Surrogate-model predictions

hexagonal La2O3 (P-3m1), Si on La's site next to interstitial Cu by ML-estimated HSE06 (remark: shallow levels aren't counted) -> distance of the +4/+3 level below the conduction band 4.77 eV
zinc-blende GaP (F-43m), N on P's site next to Ti on Ga's site by ML-HSE06 -> binding energy of the neutral pair 0.33 eV
α-quartz SiO2, oxygen interstitial beside magnesium replacing a silicon atom by estimated HSE06 -> complex binding energy, Mg_Si(-2) + O_i(0) → Mg_Si–O_i(-2) 0.6 eV
germanium, N interstitial paired with the C-on-Ge substitution at nearest-neighbour distance by surrogate HSE06 -> binding energy of the neutral pair 0.98 eV